# Values estimated by a neural network for possibly hypothetical materials (not first-principles results)

We ran ML-r²SCAN on the tetragonal Ni4Hg3Cd(1 0 0) surface in I4/mmm and found that its WF is 4.38 eV.